CaDyPO(0001) surface in R-3m, no. 166, from the bulk band edges by ML-HSE06 (remark: 4f levels left out) -> ionization energy 2.5 eV
Se57Te36Sn7 glass by ML-r²SCAN+rVV10 (remark: a learned potential made the glass) -> formation energy 0.0 eV/atom
Si0.3125Ge0.6875/Si0.625Ge0.375 on Si(001) by ML-HSE06 + SOC (remark: this method failed a lab check) -> electron barrier from the first layer into the second -0.1 eV
L12 PtCo3 by ML-PBEsol -> phonon-limited resistivity at 300 K 3.8 μΩ cm
Cs2N2O4 in P21/c, no. 14 by ML-r2SCAN (remark: without LO-TO splitting) -> highest zone-center phonon 1390 cm⁻¹
B45Si55 glass (ρ = 2.244 g/cm³) by ML-r²SCAN+rVV10 (remark: a learned potential made the glass) -> Young's modulus 142 GPa
amorphous Si83Y17 oxide by ML-r2SCAN (remark: a learned potential made the glass) -> estimated gap with tail states 4.9 eV
NaSbO3/Ba0.5Pb0.5HfO3 heterojunction, (001) orientation, at the in-plane lattice constant of LaAl0.5Ga0.5O3 by an ML model of a dielectric-dependent hybrid + SOC (remark: this method failed a lab check) -> hole barrier from the first layer into the second -1.7 eV
C4H5LiO2 in C2/c, (10-2) surface by ML-RPBE -> adsorption energy of CH3 by RPBE 1.7 eV
Cd2CuBSe4 in I-4, no. 82 by ML-r²SCAN+D4 -> bulk modulus 69 GPa
SnSe (tin selenide) in Pnma, no. 62, P-for-Se substitution (P_Se) by ML-r²SCAN+rVV10 with HSE06 band edges (remark: further charges may be stable) -> transition level above valence band (0/-1) 0.0 eV
GaAlNi2Te4 in I-4, no. 82 by ML-r2SCAN -> mean linear thermal expansion at 300 K 9 ppm/K
VIr3 contact to AlSb(110) by ML-r²SCAN with HSE06 band edges (remark: this method failed a lab check) -> electron barrier 1.0 eV
P63/mmc Ta2GaC(0001) on P-3m1 MgCl2(0001) by ML-r²SCAN+rVV10 (remark: this method failed a lab check) -> work of separation 0.3 J/m²
Ge35Se35Sb30 glass by ML-HSE06 (remark: a learned potential made the glass) -> estimated gap without tail states 1.4 eV
RhMg4Zn(011) surface in Pmma, no. 51 by ML-r2SCAN -> work function 3.4 eV